Compound	Symmetry	Method	Birefringence at long wavelengths
K6AlGa7Ag2Te9O4	P-1	ML-r²SCAN shifted to the HSE06 gap	0.24
KCs2I3	I4/mmm	ML-r²SCAN+rVV10 shifted to the HSE06 gap	0.0024
Rb3RuO3	Cmcm	ML-r²SCAN shifted to the HSE06 gap	0.10
Na3Zr2VO6	C2/m	ML-r²SCAN+U shifted to the HSE06 gap	0.5